* 1L SnS in contact with Pb (100): ML-r²SCAN+rVV10 Wad (unrelaxed) 0.4 J/m2